Estimated by a model fitted to DFT

| Formula | Functional | W_sep [J m-2] |
|---|---|---|
| rhombohedral Ni3Se2(01-12)/fcc Ag(100) interface | estimated r²SCAN+rVV10 | 0.92 |
| P6/mmm TaB2(10-11) on P63/mmc Be(0001) | estimated r²SCAN+rVV10 | 2.64 |
| hexagonal WB2(0001)/cubic Ba3SnO(100) interface | estimated r²SCAN+rVV10 | 2.15 |
| rutile IrO2(110)/fcc Rh(111) interface | estimated r²SCAN+rVV10 | 2.6 |